| Formula | Symmetry | Functional | Electron density of states mass [m_e] |
|---|---|---|---|
| GeTa<sub>2</sub>Te<sub>2</sub>O<sub>10</sub> | P-1 | ML-r2SCAN+U | 2.37 |
| SrCu<sub>4</sub>SO<sub>2</sub> | Cmcm | ML-r²SCAN | 0.67 |
| BaZr<sub>15</sub>O<sub>31</sub> | P1 | ML-r²SCAN | 5.9 |
| Ba<sub>2</sub>Y<sub>2</sub>O<sub>3</sub> | C2/m | ML-r²SCAN | 1.69 |
| ErY<sub>3</sub>Ti<sub>4</sub>Si<sub>2</sub>O<sub>18</sub> | P2<sub>1</sub> | ML-r²SCAN | 5.9 |
| Pb34H22Si6O14Co4 | P-1 | ML-r2SCAN+rVV10 | 1.10 |
| Ca<sub>3</sub>As<sub>2</sub>O<sub>8</sub> | P-1 | ML-r²SCAN | 0.50 |
| U<sub>8</sub>Li<sub>3</sub>O<sub>16</sub> | P-1 | ML-r²SCAN | 6.8 |
| BiSbSe<sub>3</sub> | P2<sub>1</sub>/m | ML-r2SCAN+rVV10 | 0.36 |
| BaPd<sub>2</sub>F<sub>8</sub> | I422 | ML-r²SCAN | 12.7 |
| BaCo(CO<sub>3</sub>)<sub>2</sub> | R-3 | ML-r2SCAN+U | 9.2 |
| C<sub>6</sub>H<sub>12</sub>N<sub>6</sub>S<sub>10</sub>Zn | P-1 | ML-r2SCAN+rVV10 | 5.9 |
| Rb2PdF4 | P4/mmm | ML-r²SCAN | 6.2 |
| B<sub>12</sub>H<sub>7</sub>LaN<sub>2</sub>O<sub>7</sub> | C2 | ML-r2SCAN+rVV10 | 3.3 |
| RbLiNd<sub>2</sub>Mo<sub>4</sub>O<sub>16</sub> | C2/c | ML-r²SCAN | 8.4 |
| PbRaCr<sub>2</sub>O<sub>8</sub> | R-3 | ML-r²SCAN | 8.1 |
| InTlAl<sub>2</sub>Br<sub>8</sub> | P-3m1 | ML-r2SCAN+rVV10 | 1.41 |
| CsDyHgTe<sub>3</sub> | Cmcm | ML-r²SCAN | 0.40 |
| anti-PbCl2-type Rb<sub>2</sub>S | - | ML-r2SCAN+rVV10 | 0.33 |
| Sr<sub>3</sub>CoInO<sub>6</sub> | R-3c | ML-r2SCAN+U | 12.4 |
| Ac<sub>2</sub>ONI | I-4m2 | ML-r2SCAN+rVV10 | 0.52 |
| Na3Sc4(PO4)3(TeO3) | P63 | ML-r²SCAN | 8.5 |
| SrMgGe<sub>2</sub>O<sub>6</sub> | C2/c | ML-r²SCAN | 0.40 |
| CsRbTl<sub>2</sub>Cl<sub>8</sub> | I-4 | ML-r2SCAN+rVV10 | 0.74 |
| Mn<sub>4</sub>H<sub>12</sub>BKO<sub>12</sub>Sr | P1 | ML-r2SCAN+rVV10 | 1.13 |
| K<sub>5</sub>AtO<sub>6</sub> | C2/m | ML-r²SCAN | 0.72 |
| CsKMgCl<sub>4</sub> | I4mm | ML-r2SCAN+rVV10 | 0.44 |
| Tb4Sn3PtO14 | Fd-3m | ML-r²SCAN | 1.05 |
| KCa4(BO3)3 | Ama2 | ML-r²SCAN | 0.60 |
| C<sub>16</sub>Ag<sub>12</sub>N<sub>6</sub>O<sub>2</sub> | P2<sub>1</sub>/c | ML-r2SCAN+rVV10 | 2.31 |
| C<sub>2</sub>H<sub>10</sub>K<sub>4</sub>Br<sub>2</sub>OPbSe<sub>4</sub> | P-1 | ML-r2SCAN+rVV10 | 1.74 |
| BTaWO6 | C2/c | ML-r2SCAN+U | 2.42 |